Surrogate-model predictions

Calculations on the Li-on-Hf substitution in the first coordination shell of one Si atom in place of a host Hf atom in baddeleyite-type HfO2 with ML-predicted HSE06 yield a binding energy (positive if they attract) (Fermi level at the conduction band's bottom) of -0.39 eV. With ML-predicted HSE06, we obtain for a Be_La substitution next to Cu on the La site in hexagonal La2O3 a charge-neutral pair binding energy of 0.89 eV. With ML-HSE06, we obtain for the nearest-neighbour pair of the Ni_i defect and substitutional P on the O site in orthorhombic Si2N2O a binding energy of the pair in charge state 0 of 1.53 eV. Calculations on a Ni_i interstitial beside Ti on the Al site in wurtzite AlN (P63mc) with ML-estimated HSE06 yield a binding energy (positive if they attract) (Ti_Al(0) + Ni_i(0) → Ti_Al–Ni_i(0)) of 0.56 eV. With surrogate DFT-HSE06, we obtain for a pair made of an O vacancy and a vanadium interstitial in MgO a binding energy Eb for (V(O)–vanadium(i)) (q = +1) formed from V(O) (q = 0) + vanadium(i) (q = +1) (energy cost of separating the pair) of 1.22 eV. With ML-HSE06, we obtain for Si on W's site next to interstitial Be in tungstenite (WS2) (P63/mmc) a binding energy for E_F pinned at the valence band's top of 1.74 eV. With ML-DFT-HSE06, we obtain for a complex of Te on the Si site and vanadium on the Si site in 4H-SiC (P6₃mc) a pairing energy (energy released on pairing) for (Te_Si-vanadium_Si) (q = +1) from Te_Si (q = +2) + vanadium_Si (q = -1) of 1.11 eV. With ML-predicted HSE06, we obtain for the complex formed by a C substitutional on O and a vanadium interstitial defect in rutile SnO₂ (P4₂/mnm) a binding energy of the complex for C_O•••• + vanadiumᵢ••• -> (C_O-vanadiumᵢ)••••••• (> 0 is attractive) of -2.78 eV. With ML-HSE06, we obtain for a single Al atom replacing Ti next to Y occupying one Ti site in anatase TiO2 (I41/amd) a binding energy at E_F = mid-gap of -0.01 eV. Calculations on boron at a hafnium site next to a La_Hf substitution in hafnon, HfSiO4 with surrogate HSE06 yield a complex binding energy for total charge -4 of -0.49 eV. With surrogate HSE06, we obtain for interstitial Cr beside Te on the O site in wurtzite ZnO a binding energy (positive if they attract) (between neutral defects) of 0.26 eV. With estimated HSE06, we obtain for the first-neighbour pair formed by As on the N sublattice and a single Mn interstitial in wurtzite GaN a binding energy (positive if they attract) (Fermi level at mid-gap) of 0.35 eV.